| crystal | space group | theory | IP [eV] |
|---|---|---|---|
| CsPuSnTe$_{3}$ (10$\bar{4}$) | P2$_{1}$/m | ML-r²SCAN+rVV10 | 3.89 |